CaSe [F-43m], F on Se's site; ML-r²SCAN+rVV10 with HSE06 band edges (remark: further charges may be stable); trap level Et − Ev (+1/0): 3.02 eV
Ba3SeS2 [#164], S vacancy defect (v_S); ML-HSE06 (remark: further charges may be stable); trap level Et − Ev (+1/0): 2.83 eV
CuBSe2 [Pna21], Mg on Cu's site; ML-HSE06 (remark: further charges may be stable); trap level Et − Ev (+1/0): 2.25 eV
Rb9In4As7 [P-1], W on As's site; ML-r²SCAN with HSE06 band edges (remark: further charges may be stable); trap level Et − Ev (+1/0): 0.61 eV
SrTiO3 [C2221], Ti vacancy; ML-HSE06 (remark: further charges may be stable); trap level Et − Ev (+1/0): 0.95 eV
Ge2TeS [Pm], Te vacancy; ML-HSE06 (remark: further charges may be stable); trap level Et − Ev (+1/0): 0.08 eV
AcGaIrO6 [#149], Re substituting for Ga (Re_Ga); ML-r²SCAN with HSE06 band edges (remark: further charges may be stable); trap level Et − Ev (+1/0): 1.63 eV
AcY7O12 [#15], native Ac interstitial (Ac_i); ML-r²SCAN with HSE06 band edges (remark: further charges may be stable); trap level Et − Ev (+1/0): 4.83 eV
PbUO4 [#57], F substituting for O (F_O); ML-HSE06 (remark: further charges may be stable); trap level Et − Ev (+1/0): 1.48 eV
Ca5Ga2As6 [Pbam], Zn on As's site; ML-HSE06 (remark: further charges may be stable); trap level Et − Ev (+1/0): 0.28 eV
Cd4BeSe5 [I-4], In on Cd's site; ML-HSE06 (remark: further charges may be stable); trap level Et − Ev (+1/0): 1.97 eV
Ag2HgSeS4 [Pc], Mn on Hg's site; ML-r²SCAN with HSE06 band edges (remark: further charges may be stable); trap level Et − Ev (+1/0): 0.37 eV
Ca2(Se2O5)(SeO3) [#2], interstitial Cu (Cu_i); ML-HSE06 (remark: further charges may be stable); trap level Et − Ev (+1/0): 3.14 eV
Sr2Ca4Nb3N9 [#2], native Nb interstitial (Nb_i); ML-DD-RSH-CAM (remark: further charges may be stable); trap level Et − Ev (+1/0): 2.85 eV
CuGaHfSe3 [#63], Br substituting for Se (Br_Se); ML-r²SCAN with HSE06 band edges (remark: further charges may be stable); trap level Et − Ev (+1/0): 1.01 eV
lithium niobate-type MgGeO3, native O interstitial (O_i); ML-HSE06 (remark: further charges may be stable); trap level Et − Ev (+1/0): 1.14 eV
FrAu3Se2 [#164], Fr on the Se site (Fr_Se); ML-DD-RSH-CAM (remark: further charges may be stable); trap level Et − Ev (+1/0): 1.60 eV
K2Se [Fm-3m], F on Se's site; ML-DD-RSH-CAM (remark: further charges may be stable); trap level Et − Ev (+1/0): 3.48 eV
KZnGaAl2P4 [#156], P vacancy defect (v_P); ML-HSE06 (remark: further charges may be stable); trap level Et − Ev (+1/0): 1.13 eV
ZrO2 [#14], Cl substituting for O (Cl_O); ML-DD-RSH-CAM (remark: further charges may be stable); trap level Et − Ev (+1/0): 5.71 eV
Mg3Cd2Hg5O10 [#10], native Mg interstitial (Mg_i); ML-HSE06 (remark: further charges may be stable); trap level Et − Ev (+1/0): 2.00 eV
Lu4Pt3O12 [Pbam], Pt vacancy; ML-r²SCAN with HSE06 band edges (remark: further charges may be stable); trap level Et − Ev (+1/0): 0.56 eV
CaBi2ZrS6 [#14], La substituting for Zr (La_Zr); ML-r²SCAN+rVV10 with HSE06 band edges (remark: further charges may be stable); trap level Et − Ev (+1/0): 0.16 eV
LaV3O9 [P21/m], Sc on V's site; ML-r²SCAN with HSE06 band edges (remark: further charges may be stable); trap level Et − Ev (+1/0): 1.56 eV